Calculated results with some random noise added

approximate HSE06 predicts that the Au_Si-V_Si pair in diamond cubic Si has a binding energy of the neutral pair of 3.25 eV. approximate HSE06 gives F on O's site next to interstitial H in polar orthorhombic HfO2 a binding energy for E_F pinned at the conduction band's bottom of 0.66 eV. approximate HSE06 gives Si substituting for C and O substituting for C side by side in 4H-SiC [P63mc] a binding energy for all-neutral constituents of 1.9 eV. approximate HSE06 predicts that an Al_C substitution next to Ge at a C site in C [Fd-3m] has a binding energy for E_F pinned at mid-gap of -2.51 eV. approximate HSE06 gives boron at a gallium site paired with a N_i interstitial in wurtzite GaN [P63mc] a binding energy (positive if they attract) (between neutral defects) of 1.34 eV. approximate HSE06 gives the N-on-O substitution immediately neighbouring the Ga_Zn substitutional defect in wurtzite ZnO [P63mc] a binding energy of the neutral pair of 1.95 eV. approximate HSE06 predicts that the Al_Ga-N_O pair in crystalline InGaZnO4, with Ga and Zn ordered in rows has a binding energy (positive if they attract) (Fermi level at the conduction band's bottom) of -0.57 eV. approximate HSE06 predicts that a nearest-neighbor pair of a Se_P substitution and Se in place of one P atom in zinc-blende InP has a Fermi-level-dependent binding energy at mid-gap of -0.38 eV. approximate HSE06 gives Si at a Ga site paired with a vacancy on the O site in beta-Ga2O3 [C2/m] a binding energy (positive if they attract) (Si_Ga(+1) + v_O(0) → Si_Ga–v_O(+1)) of -0.71 eV. approximate HSE06 predicts that the Mg_Ga-V_As complex in zinc-blende GaAs (remark: v_As can rearrange into a lower defect) has a charge-conserving binding energy for Mg_Ga(-1) + v_As(0) → Mg_Ga–v_As(-1) of 1.19 eV. approximate HSE06 predicts that Ge replacing a Si atom paired with a Si_N substitution in beta-Si3N4 (remark: some electrons of Ge_Si–Si_N(-3) may be the host's own; Ge_Si–Si_N can rearrange into a lower defect) has a binding energy (attraction positive) for Ge_Si(-2) + Si_N(-1) → Ge_Si–Si_N(-3) of 0.97 eV. approximate HSE06 predicts that a complex of substitutional P on the Si site and an interstitial H atom at nearest-neighbour separation in alpha-quartz SiO2 [P3221] (remark: P_Si–H_i(+2) is lower with its parts further apart) has a binding energy (Fermi level at the valence band's top) of -1.7 eV.